NaH2AsO4·H2O (space group P21/m, #11) / ML-r2SCAN+U / m_h* 14.3 mₑ
AgCrS4Si (space group Imma, #74) / ML-hybrid DFT (HSE06) / estimated bandgap 1.86 eV